# Properties predicted by machine learning for possibly hypothetical materials (not calculations)

ML-r²SCAN+rVV10 predicts that Hf3SiGe2Se18 [P-1] has a hole mass of 2.51 m_e. ML-r²SCAN+rVV10 gives FrLiZnSe2 [I-4m2] a hole mass of 1.15 m_e. ML-r²SCAN+rVV10 predicts that SrPbMo2O8 [I-4] has a hole mass of 2.12 m_e. ML-r²SCAN+rVV10 gives tetragonal Cs2IrBrCl5 [I4mm] a hole mass of 4.0 m_e. ML-r2SCAN gives trigonal Ca3Hf3SeS2O18 [P-31c] a hole mass of 10.1 m_e. ML-r²SCAN+U predicts that In2UBr5 [Pnma] has a hole mass of 10.6 m_e. ML-r²SCAN+rVV10 gives tetragonal Tl2PuBr5Cl [I4mm] a hole mass of 1.78 m_e. ML-r2SCAN predicts that triclinic Rb21La7WO24 [P1] has a hole mass of 7.0 m_e.